| Crystal | Symmetry | Case | Theory | Remark | Result |
|---|---|---|---|---|---|
| Fm-3m NaF(100) on F-43m CdS(111)A | - | - | ML-r2SCAN+rVV10 with HSE06 band edges | - | VBO (NaF − CdS) -3.62 eV |
| Tl2TeHClO4 | P21/c | - | ML-r2SCAN+rVV10 | - | electron effective mass 0.91 m_e |
| Cu2Sb2Se5 | C2/m | - | ML-r2SCAN+rVV10 | - | bulk modulus B0 33.1 GPa |
| crystalline IrNi/a-HfO2 interface | - | - | ML-r2SCAN meta-GGA | a learned potential made the glass | ideal work of separation with unrelaxed surfaces 1.56 J/m² |
| LiTi3S4 | P-3m1 | Ti and S on each other's sites, charge: 0 | ML-r2SCAN meta-GGA | - | ΔE for site exchange of a nearby atom pair 6.83 eV |
| BaGeO3/Ba0.5Sr0.5Zr0.75Sn0.25O3, (001) orientation, at the in-plane lattice constant of Ba0.5Pb0.5ZrO3 | - | - | an ML model of a dielectric-dependent hybrid + SOC | this method failed a lab check | VBO (BaGeO3 − Ba0.5Sr0.5Zr0.75Sn0.25O3) 0.74 eV |
| ThWB4 | Cmmm | - | ML-r2SCAN meta-GGA | - | shear elastic modulus 190 GPa |
| Pt3B8S14 | P-3 | antisite Pt on the B sublattice (Pt_B), growth conditions most conducive to defect formation | ML-r2SCAN+rVV10 with HSE06 band edges | further charges may be stable | defect formation enthalpy with the Fermi energy at midgap 2.29 eV |